# A fitted model's guesses for real and hypothetical materials (not simulated directly)

Cs(H2SeO3)(HSeO3) (P1, #1), (001) surface, from the bulk band edges / ML-r²SCAN / IP 6.55 eV
MgHgCd2Se4(101) surface (I-42m, #121), from the bulk band edges / ML-r2SCAN+rVV10 / IP 6.19 eV
La2SeO5(20-1) surface (C2/c, #15), from the bulk band edges / ML-HSE06 / IP 6.44 eV
VSbO4 (Pnna), (001) surface, from the bulk band edges / ML-HSE06 / IP 7.31 eV
NaBiSiS4 (P4/nnc), (001) surface, from the bulk band edges / ML-HSE06 / IP 5.32 eV
CuMgAlTe3 (Cc), (20-1) surface, from the bulk band edges / ML-r2SCAN+rVV10 / IP 5.05 eV
Mn3(SeO4)2(10-2) surface (P21/c, #14), from the bulk band edges / ML-r2SCAN+U / IP 6.21 eV
NaFeAs2O7(01-1) surface (P-1, #2), from the bulk band edges / ML-HSE06 / IP 8.95 eV
C3H3O2Br(061) surface (Cmc21, #36), from the bulk band edges / ML-r2SCAN+rVV10 / IP 6.41 eV
BaTa2O6 (barium metatantalate) (Pnma, #62), (110) surface, from the bulk band edges / ML-r²SCAN / IP 5.73 eV
NaPrZn8Te4Se6(021) surface (Pmm2, #25), from the bulk band edges / ML-HSE06 (remark: 4f levels left out) / IP 5.39 eV
YBr3 (yttrium bromide) (R-3, #148), (10-17) surface, from the bulk band edges / ML-r2SCAN+rVV10 / IP 7.76 eV
Al3V2O8(201) surface (C2/m, #12), from the bulk band edges / ML-HSE06 / IP 6.70 eV
TlNb3O8(001) surface (Immm, #71), from the bulk band edges / ML-HSE06 / IP 6.86 eV
TmSb2N4F (P4/mmm), (001) surface, from the bulk band edges / ML-r²SCAN (remark: 4f levels left out) / IP 6.03 eV
Ni5CuO6(131) surface (C2/m, #12), from the bulk band edges / ML-HSE06 / IP 5.33 eV